Task: estimate the ML-DFT-r2SCAN result for orthorhombic KEuF4 (space group Pnma).
Answer: gap slope with pressure 4 meV/GPa

Q: What does ML-DFT-r2SCAN give for cubic BaZr3O4F6 (space group Fm-3m)?
A: The gap slope with pressure is 22 meV/GPa.

Q: What does ML-r2SCAN+rVV10 give for monoclinic C4H8CaO10P2 (space group P2/c)?
A: The gap slope with pressure is -33 meV/GPa.